Predictions of a model fitted to DFT for known or invented materials (not simulated directly):

ML-r2SCAN run on amorphous SiO2/HfO2 stack with an oxide layer whose cations are 50% aluminum and 50% scandium at a combined areal density of 3.6×10¹⁴ cm⁻² (remark: a learned potential made the glass; this method failed a lab check; the HfO2 is largely crystalline) finished: shift in threshold voltage = -0.018 V